Estimates, from a fitted model

For each compound: ML-estimated E_g [electronvolts]; ML-estimated highest optical phonon frequency [cm⁻¹]; ML-estimated thermal conductivity λ [W m⁻¹ K⁻¹]; ML-estimated Debye characteristic temperature [kelvin]
Ca2NI 2.86, 420, 2.74, 309
Rb2Zn(SnS3)2 2.74, 400, 0.90, 192
GdFeP0.1As0.9O 0.36, 500, 3.46, 313
FeH12C4NCl3.8I0.2 3.03, 2900, 1.70, 245
Ca2CdSeO6 3.90, 790, 2.17, 428
CsTl2BiSe3 0.92, 180, 0.288, 115
Cr2GaP3O12 3.29, 1200, 3.82, 574
BeRh2S4 1.16, 510, 8.4, 375
La5Cu6Se7O4 2.12, 440, 1.62, 255
Na2SrGeTe4 1.37, 240, 0.82, 160
Al3Cd2Cu3S8 2.67, 460, 1.83, 305
Zn3Sb4S9 1.86, 370, 1.19, 222
Ga4PtS8 2.36, 410, 2.92, 271
Cs2LiSc0.2Rh0.8I6 1.25, 250, 0.392, 112
LaZn0.8Mn0.2B5O10 4.98, 1500, 4.53, 619
LaPr2ClO4 4.54, 540, 2.27, 327